Machine-learning estimates, not calculations

At the ML-r2SCAN+rVV10 level, ZrRu(100) grown on Nb2AlC(0001) shows a work of separation of 5.43 J/m².
According to ML-r2SCAN+rVV10, I4/mmm NbPd3(101) on F-43m GaN(110) (remark: this method failed a lab check: work of separation) has a work of separation of 4.09 J/m².
According to ML-r2SCAN+rVV10, YH2(111) grown on CdTe(111)A (remark: this method failed a lab check: work of separation) has a work of separation of 0.78 J/m².
At the ML-r2SCAN+rVV10 level, ZrGe(010) grown on Sr2SnS4(100) (remark: this method failed a lab check: work of separation) shows a work of separation of 1.11 J/m².